Estimates from a network trained on simulations for materials that may not exist (not simulated directly):

Calculations on glassy B0.5Nb0.22Na0.19Ta0.09O1.62 with ML-r2SCAN+rVV10 (remark: a learned potential made the glass) yield a dens. of 3.49 g/cc.